ML-r²SCAN+rVV10 gives monolayer GaSe on Pt3Sn(111) an unrelaxed interfacial cleavage energy of 0.61 J/m².
ML-RPBE predicts that the (100) face of Ti₄In₂C [I4₁/amd, tetragonal] has a ΔE_N (RPBE) of -2.71 eV.
ML-r²SCAN gives the (010) face of ZrRh [Cmcm, orthorhombic] a work function Φ of 3.86 eV.
ML-HSE06, on the structure from r²SCAN+U predicts that Li₃Ni₂Al₃O₈ [C2/m, monoclinic] has a high-frequency dielectric constant of 3.37.
ML-r²SCAN+U gives Ca₃Ni₃(AsO₄)₄ [P2₁/c, monoclinic] a bulk modulus of 90 GPa.
ML-r²SCAN+rVV10 predicts that single-layer α-In₂Se₃ (octahedral In down) in contact with 1T-TaSe₂ has an unrelaxed interfacial cleavage energy of 0.26 J/m².
ML-r²SCAN+rVV10 predicts that orthorhombic PrScO₃ (100) deposited on orthorhombic SrHfO₃ (001) (remark: this method failed a lab check) has a work of separation of 3.17 J/m².
ML-r²SCAN+rVV10 gives amorphous Si53La21Zr16B10 oxynitride with 10% N (remark: a learned potential made the glass) a mass density ρm of 3.87 g/cm^3.
ML-r²SCAN gives Cu₂MoO₃ [Cm, monoclinic] an estimated band gap Eg of 0.00 eV.
ML-r²SCAN+rVV10 with HSE06 band edges predicts that a cubic BaTe (100)/cubic Ge (100) junction, fit 2 has a band offset VBM(film) − VBM(substrate) of -1.43 eV.
ML-r²SCAN gives TaB₂ [I4₁/amd, tetragonal] an intrinsic resistivity at 300 K of 9.7 micro-ohm cm.
ML-r²SCAN predicts that the (111) face of Mg₂Ir₄Ga [P4/mmm, tetragonal] has a surface energy of 1.95 J/m².
ML-r²SCAN predicts that Y₃Pd₂Ag [P4/mmm, tetragonal] has an intrinsic resistivity at 300 K of 17.3 micro-ohm cm.
ML-r²SCAN+rVV10 predicts that a neutral vacant As site in Sc₄SiAs₂S [P2/m, monoclinic] (As-rich limit) has an E_f of 3.57 eV.
ML-r²SCAN+U gives Li4TiMn3(PO4)4 [Pm] an effective mass of electrons of 8.2 m_0.
ML-r²SCAN predicts that a neutral vacant Na site in Na₂MgInF₇ [Imma, orthorhombic] (Na-rich limit) has an E_f of 6.84 eV.
ML-r²SCAN+rVV10 gives the MnNiTe₄ homobilayer (remark: this method failed a lab check) a work of separation of 0.491 J/m².
ML-r²SCAN gives ZrRu₅Al₄ [P4/mmm, tetragonal] a heat of formation of -0.70 eV/atom.
an ML model of a learned potential predicts that a-Ge₃₁Sb₂₅Te₄₄ (at.%) has a ρ_mass of 5.71 g/cm^3.
ML-HSE predicts that the (102̄) face of RbGe₂VCl₈ [P1̄, triclinic] (from the bulk band edges) has a valence band maximum below the vacuum level of 7.00 eV.
ML-r²SCAN predicts that V₅MoAl₂ [P4̄m2, tetragonal] has a G of 61 GPa.
ML-r²SCAN gives Hf₃VS₈ [R3̄m, rhombohedral] a G of 17.1 GPa.
ML-r²SCAN predicts that Ca₂TiS₄ [Pbam, orthorhombic] has a heat of formation of -1.96 eV/atom.
ML-r²SCAN predicts that KNa₂BO₃ [Pmmn, orthorhombic] has a high-frequency dielectric constant of 2.39.